{"compound": "Al0.0625Ga0.9375As/Si0.5625Ge0.4375 on Ge(110)", "method": "ML-HSE06 with spin–orbit coupling", "remark": "this method failed a lab check", "conduction band offset of Si0.5625Ge0.4375 with respect to Al0.0625Ga0.9375As [eV]": -0.20}
{"compound": "Ca2AlZr4Ge3", "space_group": "#115", "method": "ML-r2SCAN", "formation energy [eV atom⁻¹]": -0.61}